EuInGe2O7 (space group #7) was studied in ML-r2SCAN+rVV10, where its shear modulus equals 48.8 GPa.
Within ML-r2SCAN+U+rVV10, a (201) slab of Y7Cu16TcO32 (space group #5) is found to have a surface energy of 1.52 J/m².
Within ML-HSE06, a N_Al center in Al5C3N (space group #186) (remark: further charges may be stable) is found to have a transition level above valence band (0/-1) of 1.43 eV.
Within ML-HSE06 with spin–orbit coupling, the GaAsSb (Sb content 87.5%)–InAlAs (In content 81.25%) heterointerface, pseudomorphic on GaAs(001) (remark: this method failed a lab check) is found to have an electron barrier from the first layer into the second of -0.49 eV.